Within ML-r²SCAN, HfGe<sub>2</sub>/AlGaAs<sub>2</sub>(001) is found to have an interface energy of 0.21 J/m².
Within ML-r²SCAN, V/4H-SiC(000-1) is found to have an interface energy of 0.77 J/m².